Estimates, from a fitted model

For each compound: ML-estimated volume per atom [Å^3]; ML-estimated Debye characteristic temperature [kelvin]; ML-estimated isotropic shear modulus [GPa]; ML-estimated Young's modulus [GPa]
SrFe4P4N18O14 14.3 373 22 54
RbSnSbSe4 32 149 10 24.5
CdZn2As2 (P-3m1) 20 229 25 64
KAsFeS4 25 211 10 25.2
Na2Sm2Al2TeO10 (P21/c, no. 14) 11.9 523 72 178
CsCrCuF6 15.6 258 19 49.0
Mg2Lu 25 268 27 66
In2Ag2S3Se 25 196 15 41.6